# A fitted model's guesses (not simulated directly)

With ML-r2SCAN, we obtain for orthorhombic Y₂Zn₃Si [#26] a formation energy per atom of -0.6 eV atom⁻¹.
Calculations on Ga on As's site in RhAs2 [P21/c] with ML-DD-RSH-CAM (remark: further charges may be stable) yield an acceptor level (-/0) above Ev of 0.1 eV.
Calculations on a crystalline Au₃Cu gate on a-HfO₂ with ML-r2SCAN (remark: a learned potential made the glass; this method failed a lab check) yield an effective work function of the metal on the dielectric of 4.9 eV.
Calculations on h-BN monolayer contacted by silver (110) with ML-r²SCAN+rVV10 with HSE06 band edges (remark: this method failed a lab check) yield an n-type SBH of 2.3 eV.